Formula; Space group; System; Theory; Remark; Result
Ca3S4V; Pmn21; neutral S vacancy, μ_S at the S-rich limit; ML-r²SCAN; -; formation energy 4.9 eV
PdScO4; P2/m; (10-1) surface; ML-r²SCAN; -; work function 6.8 eV
C7H14N4O5Se; P1; -; ML-r2SCAN+rVV10; -; hole mass 8 m_e
B2SeS2; P-4m2; interstitial Li; ML-r2SCAN with HSE06 band edges; further charges may be stable; transition level above valence band (+1/0) 2.4 eV
P21/m HfS3(001) on Fddd BaAu2P4(001); -; -; ML-r2SCAN+rVV10; this method failed a lab check; work of separation 0.3 J/m²
CCo2TcTi; P4/mmm; -; ML-r²SCAN; -; formation energy -0.2 eV/atom
CoFeGeN3Pd2Ti; P4mm; -; ML-GGA-PBEsol; -; formation energy -0.5 eV/atom
4H-SiC covered by Ge0.6Ti0.4O1.22N0.52; -; -; ML-r2SCAN with hybrid band edges; "a learned potential made the glass; this method failed a lab check"; electron barrier -0.1 eV
Na3LaBi2S6; Cm; at 300 K; ML-r²SCAN; -; isotopically pure lattice thermal conductivity 1.2 W/(m K)
Cu3Ge3Hf3Mo3Si2(100) surface; Cmc21; -; ML-r²SCAN; -; adsorption energy of O by r2SCAN -1.9 eV
LaRh3O6; Pnma; -; ML-r²SCAN; -; mean lattice thermal conductivity with one isotope of each element at 300 K by the Boltzmann equation in r2SCAN 12 W/(m K)
ordered CaSe0.5S0.5(101) surface; P4/nmm; -; ML-r²SCAN; -; adsorption energy of H by r2SCAN 1.4 eV